Machine-learning estimates, not calculations

hexagonal Ti<sub>2</sub>AlC (0001) on top of cubic Nb<sub>3</sub>Te (110) was studied in ML-predicted r2SCAN+rVV10, where its work per unit area to separate the interface into two free surfaces equals 3.96 J m⁻².
P-62m Pd2Si(10-10) on Fm-3m Pt(110) was studied in ML-predicted r2SCAN+rVV10, where its work per unit area to separate the interface into two free surfaces equals 3.96 J m⁻².
Within ML-predicted r2SCAN+rVV10, orthorhombic Bi<sub>2</sub>Al<sub>4</sub>O<sub>9</sub> (010) on top of tetragonal AlGaAs<sub>2</sub> (100) [zincblende (110)] is found to have a work per unit area to separate the interface into two free surfaces of 0.81 J m⁻².
cubic Pd (110) on top of monoclinic ZrSe<sub>3</sub> (101) was studied in ML-predicted r2SCAN+rVV10 (remark: this method failed a lab check: work of separation), where its work per unit area to separate the interface into two free surfaces equals 2.16 J m⁻².
Within ML-predicted r2SCAN+rVV10, hexagonal NiSb (0001) on top of orthorhombic Cs<sub>2</sub>Se<sub>3</sub> (110) (remark: this method failed a lab check: work of separation) is found to have a work per unit area to separate the interface into two free surfaces of 1.21 J m⁻².
cubic TaIr<sub>3</sub> (100) on top of hexagonal AlB<sub>2</sub> (10-12) was studied in ML-predicted r2SCAN+rVV10, where its work per unit area to separate the interface into two free surfaces equals 5.13 J m⁻².
C2/m Sc2Si2O7(010) on Pnma GeSe(100) was studied in ML-predicted r2SCAN+rVV10, where its work per unit area to separate the interface into two free surfaces equals 0.55 J m⁻².
tetragonal Nb<sub>3</sub>Si (100) on top of cubic ScS (100) was studied in ML-predicted r2SCAN+rVV10, where its work per unit area to separate the interface into two free surfaces equals 2.15 J m⁻².
Within ML-predicted r2SCAN+rVV10, orthorhombic CaAg (001) on top of rhombohedral Cs<sub>2</sub>O (10-14) (remark: this method failed a lab check: work of separation) is found to have a work per unit area to separate the interface into two free surfaces of 0.94 J m⁻².
Within ML-predicted r2SCAN+rVV10, Ta (110) on top of LaB<sub>6</sub> (111) (remark: this method has passed no lab check, and failed one on pairs that react) is found to have a reversible work per unit area to separate the interface into two free surfaces of 3.81 J m⁻².
Within ML-predicted r2SCAN+rVV10, Fm-3m HfN(100) on P63mc Ru7B3(11-20) is found to have a work per unit area to separate the interface into two free surfaces of 4.34 J m⁻².
tetragonal CrO<sub>2</sub> (100) on top of hexagonal BaAgP (10-10) was studied in ML-predicted r2SCAN+rVV10 (remark: this method failed a lab check: work of separation), where its work per unit area to separate the interface into two free surfaces equals 1.36 J m⁻².
R-3m Bi2GeTe4(0001) on I4/mmm Bi2O2Se(103) was studied in ML-predicted r2SCAN+rVV10, where its work per unit area to separate the interface into two free surfaces equals 0.35 J m⁻².
cubic Ni (111) on top of tetragonal VNi<sub>3</sub> (112) was studied in ML-predicted r2SCAN+rVV10, where its work per unit area to separate the interface into two free surfaces equals 5.43 J m⁻².
Within ML-predicted r2SCAN+rVV10, cubic Ag<sub>2</sub>O (100) on top of cubic RuSi (100) is found to have a work per unit area to separate the interface into two free surfaces of 3.31 J m⁻².
Cmcm NiB(110) on Pm-3n V3Ge(110) was studied in ML-predicted r2SCAN+rVV10, where its work per unit area to separate the interface into two free surfaces equals 5.18 J m⁻².